{"compound": "Ge63S20Se14Te3 glass", "method": "ML-r²SCAN+D3", "remark": "a learned potential made the glass", "formation energy [eV/atom]": -0.05}
{"compound": "BaLaSbO5", "space_group": "P212121, no. 19", "method": "ML-DFT-r2SCAN", "electronic permittivity": 3.87}
{"compound": "Ge9S23Si68 glass", "method": "ML-r²SCAN+rVV10", "remark": "a learned potential made the glass", "Young's modulus [GPa]": 72}
{"compound": "MgS2", "space_group": "Pa-3", "method": "ML-r²SCAN+rVV10", "mean lattice thermal conductivity with one isotope of each element at 300 K by the Boltzmann equation in r2SCAN [W/(m K)]": 12.6}